SbPTe glass (atomic ratio Sb:P:Te = 43:16:41)
functional: ML-r2SCAN+rVV10
remark: a learned potential made the glass
formation energy: 0.07 eV/atom

amorphous Ge55Co34Ga11 oxide
functional: ML-r2SCAN+rVV10
remark: a learned potential made the glass
formation energy: -1.78 eV/atom

Hf–Al–B–O glass (21.1 at.% Hf, 7.9 at.% Al, 6.8 at.% B and 64.2 at.% O)
functional: ML-r2SCAN+rVV10
remark: a learned potential made the glass
formation energy: -3.42 eV/atom

Ti–Al–Sr–O glass (20.2 at.% Ti, 10.1 at.% Al, 7.1 at.% Sr and 62.6 at.% O)
functional: ML-r2SCAN+rVV10
remark: a learned potential made the glass
formation energy: -3.33 eV/atom

amorphous Ta37La17H42N4 at 2.226 g/cm³
functional: ML-r2SCAN+rVV10
remark: a learned potential made the glass
formation energy: -0.29 eV/atom

amorphous Zr69Co14Ta10W7
functional: ML-r2SCAN
remark: a learned potential made the glass
formation energy: 0.08 eV/atom

amorphous Al56Pb44 oxynitride with 18% N
functional: ML-r2SCAN+rVV10
remark: a learned potential made the glass
formation energy: -2.19 eV/atom

amorphous Zn77In18W5 oxide
functional: ML-r2SCAN+rVV10
remark: a learned potential made the glass
formation energy: -1.66 eV/atom

In–Sn–Ba–O glass (16.6 at.% In, 16.2 at.% Sn, 4.9 at.% Ba and 62.3 at.% O)
functional: ML-r2SCAN+rVV10
remark: a learned potential made the glass
formation energy: -1.90 eV/atom

ZrMoB glass (atomic ratio Zr:Mo:B = 50:7:43)
functional: ML-r2SCAN
remark: a learned potential made the glass
formation energy: -0.34 eV/atom

P–Ti–Si–O glass (25.3 at.% P, 2.6 at.% Ti, 1.2 at.% Si and 70.9 at.% O)
functional: ML-r2SCAN+rVV10
remark: a learned potential made the glass
formation energy: -2.33 eV/atom

amorphous Hf73Ta14Zr7Al6 oxide
functional: ML-r2SCAN+rVV10
remark: a learned potential made the glass
formation energy: -3.60 eV/atom

Ge–Hf–Ca–O glass (28.5 at.% Ge, 3.7 at.% Hf, 1.7 at.% Ca and 66.1 at.% O)
functional: ML-r2SCAN+rVV10
remark: a learned potential made the glass
formation energy: -1.99 eV/atom

Hf–Nb–Ta–O glass (21.2 at.% Hf, 7.3 at.% Nb, 3.2 at.% Ta and 68.4 at.% O)
functional: ML-r2SCAN+rVV10
remark: a learned potential made the glass
formation energy: -3.44 eV/atom

amorphous Ge42Sb20Se34Te4
functional: ML-r2SCAN+rVV10
remark: a learned potential made the glass
formation energy: -0.03 eV/atom

N:H glass (52 at.% N and 48 at.% H, mass density 2.481 g cm⁻³)
functional: ML-r2SCAN+rVV10
remark: a learned potential made the glass
formation energy: -0.08 eV/atom

In–Al–Sn–O glass (13.9 at.% In, 12.1 at.% Al, 11.7 at.% Sn and 62.3 at.% O)
functional: ML-r2SCAN+rVV10
remark: a learned potential made the glass
formation energy: -2.20 eV/atom

Ga–In–Zn–O glass (26.7 at.% Ga, 8.6 at.% In, 5.8 at.% Zn and 58.8 at.% O)
functional: ML-r2SCAN+rVV10
remark: a learned potential made the glass
formation energy: -1.90 eV/atom

Al–Si–Ca–Zr–O glass (27.9 at.% Al, 4.7 at.% Si, 3.9 at.% Ca, 2.8 at.% Zr and 60.7 at.% O)
functional: ML-r2SCAN+rVV10
remark: a learned potential made the glass
formation energy: -3.24 eV/atom

Si–La–Hf–O glass (21.4 at.% Si, 10.2 at.% La, 3.5 at.% Hf and 65 at.% O)
functional: ML-r2SCAN+rVV10
remark: a learned potential made the glass
formation energy: -3.30 eV/atom

ScWH glass (atomic ratio Sc:W:H = 53:25:22, mass density 1.474 g cm⁻³)
functional: ML-r2SCAN+rVV10
remark: a learned potential made the glass
formation energy: -0.01 eV/atom

SiSeS glass (atomic ratio Si:Se:S = 22:64:14)
functional: ML-r2SCAN+rVV10
remark: a learned potential made the glass
formation energy: -0.28 eV/atom

NiSiB glass (atomic ratio Ni:Si:B = 45:31:24)
functional: ML-r2SCAN
remark: a learned potential made the glass
formation energy: -0.15 eV/atom

Al–Si–Ti–O glass (17.8 at.% Al, 12.3 at.% Si, 6.2 at.% Ti and 63.7 at.% O)
functional: ML-r2SCAN+rVV10
remark: a learned potential made the glass
formation energy: -3.11 eV/atom